# ML estimates for possibly hypothetical materials

Q: What does ML-r²SCAN give for orthorhombic Pd2PtSi2 (Cmc2_1, #36)?
A: The rms band velocity at the Fermi level is 6.09 ×10⁵ m/s.

Task: estimate the ML-r²SCAN result for tetragonal Ge5La8Sb (I-4, #82).
Answer: rms band velocity at the Fermi level 1.72 ×10⁵ m/s

Q: What does ML-r²SCAN give for monoclinic GaPaPt (C2/m, #12)?
A: The rms band velocity at the Fermi level is 2.90 ×10⁵ m/s.

Task: estimate the ML-r²SCAN result for Ta4FeCo (I422).
Answer: rms band velocity at the Fermi level 2.54 ×10⁵ m/s

Q: What does ML-r²SCAN give for hexagonal C2NaSZr4 (P-6m2, #187)?
A: The rms band velocity at the Fermi level is 4.00 ×10⁵ m/s.

Task: estimate the ML-r²SCAN+rVV10 result for hexagonal Bi2InSr2 (P6_3/mmc, #194).
Answer: rms band velocity at the Fermi level 5.39 ×10⁵ m/s

Task: estimate the ML-r²SCAN+rVV10 result for Ti3ZnO (Cmmm).
Answer: rms band velocity at the Fermi level 2.55 ×10⁵ m/s

Task: estimate the ML-r²SCAN result for orthorhombic Ga10Nd3Ni (Pmmm, #47).
Answer: rms band velocity at the Fermi level 6.33 ×10⁵ m/s